ML-r2SCAN meta-GGA predicts that non-crystalline aluminum boron silicon oxynitride (B/(Al+B+Si) = 0.21, Si/(Al+B+Si) = 0.06, N/(N+O) = 0.77) (remark: a learned potential made the glass) has a static dielectric constant of 9.3.